Machine-learning estimates, not calculations

compound, functional, remark, work of separation [J/m²]
YSi2 (001) [I4_1/amd]/Ba2ZnO3 (001) [C2/c] junction, ML-predicted r2SCAN+rVV10, this method failed a lab check: work of separation, 1.3
P4/mbm Hf3Si2(110) on P4/nmm Ta2Se(001), ML-predicted r2SCAN+rVV10, -, 1.97
Im-3m W(110) on P42/mnm CoF2(110), ML-predicted r2SCAN+rVV10, this method failed a lab check: work of separation, 1.23
Sr2NBr (0001) [R-3m]/La3TaO7 (110) [Cmcm] junction, ML-predicted r2SCAN+rVV10, -, 0.82
Ba2PCl (0001) [R-3m]/BaCu2S2 (001) [Pnma] junction, ML-predicted r2SCAN+rVV10, -, 0.63
Mo2GaC (0001) [P6_3/mmc]/Mo2C (010) [Pbcn] junction, ML-predicted r2SCAN+rVV10, -, 5.18
CuMnAs (001) [P4/nmm]/Pd7Se4 (100) [P2_12_12] junction, ML-predicted r2SCAN+rVV10, -, 2.73
Fe(110) on TiSi2(111) (C49 structure), ML-predicted r2SCAN+rVV10, "this method has passed no lab check, and failed one on pairs that react", 4
Hf3AlN (001) [Cmcm]/Co (0001) [P6_3/mmc] junction, ML-predicted r2SCAN+rVV10, -, 3.91
KCl (100) [Fm-3m]/KI (100) [Fm-3m] junction, ML-predicted r2SCAN+rVV10, -, 0.18
MnIr (112) [P4/mmm]/Mg (0001) [P6_3/mmc] junction, ML-predicted r2SCAN+rVV10, -, 2.94
Nb3Si2 (110) [P4/mbm]/NaCl (110) [Fm-3m] junction, ML-predicted r2SCAN+rVV10, this method failed a lab check: work of separation, 0.72